Machine-learning estimates, not calculations

Within ML-estimated r2SCAN+rVV10, AgAlTe2(110) (I-42d) covered by Co(100) (Fm-3m) (remark: this method failed a lab check: work of separation) is found to have an ideal work of separation of 1.58 J m⁻².
P42/mnm CoGa3(001) on Pm-3m BaMoO3(100) was studied in ML-estimated r2SCAN+rVV10, where its ideal work of separation equals 2.21 J m⁻².
W(110) (Im-3m) covered by CrB(111) (Cmcm) was studied in ML-estimated r2SCAN+rVV10, where its ideal work of separation equals 5.39 J m⁻².
Te2O5(10-1) (P21) covered by Al(110) (Fm-3m) was studied in ML-estimated r2SCAN+rVV10 (remark: this method failed a lab check: work of separation), where its ideal work of separation equals 2.99 J m⁻².
Within ML-estimated r2SCAN+rVV10, HfO2(110) (Fm-3m) covered by MgGeN2(010) (Pna21) is found to have an ideal work of separation of 1.65 J m⁻².
the TiAl(101)/ruthenium diboride-structured OsB2(110) interface was studied in ML-estimated r2SCAN+rVV10 (remark: this method has passed no lab check, and failed one on pairs that react), where its ideal work of separation equals 4.27 J m⁻².
Within ML-estimated r2SCAN+rVV10, YIr2(110) (Fd-3m) covered by Pt(111) (Fm-3m) is found to have an ideal work of separation of 4.25 J m⁻².
P63/mmc PdTe(10-10) on P-3m1 PtSe2(0001) was studied in ML-estimated r2SCAN+rVV10, where its ideal work of separation equals 0.36 J m⁻².